Estimates from a network trained on simulations.

ML-r2SCAN+rVV10 run on Co2O2S(100) surface [Pnnm] finished: IP = 5.38 eV
ML-r2SCAN run on NaLaOsH6(111) surface [F-43m] finished: IP = 3.90 eV
ML-r2SCAN run on Cs2MgCdAs2(112) surface [P-4m2] finished: IP = 2.93 eV
ML-r2SCAN run on Fe5Ga12N12Se5 [C2/m], (001) surface finished: IP = 4.27 eV
ML-r2SCAN run on tricalcium diborate (Ca3(BO3)2) [R-3c], (01-12) surface plane finished: IP = 5.52 eV
ML-r2SCAN+rVV10 run on aluminium selenide (Al2Se3) [R32], (0001) surface plane finished: IP = 5.73 eV
ML-r2SCAN run on TlIn2F7(31-2) surface [C2/m] finished: IP = 7.88 eV
ML-r2SCAN run on Bi2GeO4(101) surface [P4/ncc] finished: IP = 4.62 eV
ML-r2SCAN run on CaSnTe2(0001) surface [R-3m] finished: IP = 4.44 eV
ML-r2SCAN+rVV10 run on BaInF5 [Pmc21], (110) surface finished: IP = 8.06 eV
ML-r2SCAN run on MgO2 [Pa-3], (100) surface finished: IP = 5.89 eV
ML-r2SCAN+rVV10 run on AgY2AsSe2 [I-4m2], (001) surface finished: IP = 5.05 eV